ML-DFT-r2SCAN gives CaAl$_{2}$As$_{2}$ (R-3m) a hole effective mass m$_{h}$* of 0.207 m_0.